Q: What does ML-r2SCAN+U give for Sm2NiPtO6 (P2_1/c) (T/K = 300)?
A: The median τph (heat carriers) is 16 ps.

Task: estimate the ML-r2SCAN+U result for SrNi(TeO4)2 (R-3) (at 300 K).
Answer: median τph (heat carriers) 2.5 ps

Task: estimate the ML-r2SCAN result for PbAu2O4 (I4_1/a) (T/K = 300).
Answer: median τph (heat carriers) 19 ps

Task: estimate the ML-r2SCAN result for Cr2O3(SbO4)2 (Pnma) (T/K = 300).
Answer: median τph (heat carriers) 6 ps

Q: What does ML-r2SCAN give for BeGa4S7 (Pmn21) (at 300 K)?
A: The median τph (heat carriers) is 45 ps.

Q: What does ML-r2SCAN give for NaAl5O8 (F-43m) (T/K = 300)?
A: The median τph (heat carriers) is 3.9 ps.

Task: estimate the ML-r2SCAN result for YNb2O5N (P1) (T/K = 300).
Answer: median τph (heat carriers) 7 ps

Q: What does ML-r2SCAN+U give for Sc2Nb2VPO12 (P1) (T/K = 300)?
A: The median τph (heat carriers) is 6 ps.

Task: estimate the ML-r2SCAN+rVV10 result for Sr3Lu2P4 (Pnnm) (at 300 K).
Answer: median τph (heat carriers) 14 ps

Q: What does ML-r2SCAN give for Ba2GdTaIn4O12 (P1) (T/K = 300)?
A: The median τph (heat carriers) is 12 ps.

Task: estimate the ML-r2SCAN+U+rVV10 result for In2AlCoF8 (P-1) (T/K = 300).
Answer: median τph (heat carriers) 1.1 ps

Q: What does ML-r2SCAN+U give for KCrAs2O7 (P-1) (T/K = 300)?
A: The median τph (heat carriers) is 2.2 ps.

Q: What does ML-r2SCAN+rVV10 give for InSCl (Pnma) (T/K = 300)?
A: The median τph (heat carriers) is 8 ps.

Task: estimate the ML-r2SCAN result for NaAlCr2O8 (C2/c) (at 300 K).
Answer: median τph (heat carriers) 1.7 ps

Task: estimate the ML-r2SCAN result for ordered Hg0.5Zn0.5S (Cm) (T/K = 300).
Answer: median τph (heat carriers) 6 ps

Task: estimate the ML-r2SCAN+rVV10 result for Cs3Ho2Br9 (R-3c) (T/K = 300).
Answer: median τph (heat carriers) 4 ps

Task: estimate the ML-r2SCAN+rVV10 result for HoPt2Br6 (C2/m) (T/K = 300).
Answer: median τph (heat carriers) 11 ps

Task: estimate the ML-r2SCAN result for SrNb2V2O11 (Cc) (T/K = 300).
Answer: median τph (heat carriers) 1.5 ps

Task: estimate the ML-r2SCAN result for olivine-type LiScSiO4 (T/K = 300).
Answer: median τph (heat carriers) 4 ps

Task: estimate the ML-r2SCAN+U result for VFe4PO14 (P-1) (at 300 K).
Answer: median τph (heat carriers) 5 ps

Q: What does ML-r2SCAN+rVV10 give for PtSeS (P21/m) (at 300 K)?
A: The median τph (heat carriers) is 42 ps.

Task: estimate the ML-r2SCAN result for HoMg2O4 (C2/c) (at 300 K).
Answer: median τph (heat carriers) 20 ps

Task: estimate the ML-r2SCAN result for La2YInO6 (P2_1/c) (T/K = 300).
Answer: median τph (heat carriers) 10 ps

Task: estimate the ML-r2SCAN+rVV10 result for BaYLiTe2S (Pmm2) (T/K = 300).
Answer: median τph (heat carriers) 13 ps

Task: estimate the ML-r2SCAN result for Pr3Al2CuS3O5 (Pnma) (T/K = 300).
Answer: median τph (heat carriers) 8 ps

Task: estimate the ML-r2SCAN result for HgGaS2 (P-43m) (T/K = 300).
Answer: median τph (heat carriers) 3.0 ps

Q: What does ML-r2SCAN+U give for Ca2Al2O5 (Fmmm) (T/K = 300)?
A: The median τph (heat carriers) is 5 ps.

Task: estimate the ML-r2SCAN+U result for Ta2AsPO8 (Cmcm) (T/K = 300).
Answer: median τph (heat carriers) 6 ps

Task: estimate the ML-r2SCAN+rVV10 result for Ar2Sr3Y3Ag3Se10S3 (R3) (T/K = 300).
Answer: median τph (heat carriers) 5 ps

Task: estimate the ML-r2SCAN result for LaGePO2 (Cmcm) (T/K = 300).
Answer: median τph (heat carriers) 10 ps

Q: What does ML-r2SCAN+rVV10 give for CsNdCdTe3 (Cmcm) (T/K = 300)?
A: The median τph (heat carriers) is 10 ps.

Q: What does ML-r2SCAN+rVV10 give for ordered Cs0.5Rb0.5Se (Pmc2_1) (T/K = 300)?
A: The median τph (heat carriers) is 6 ps.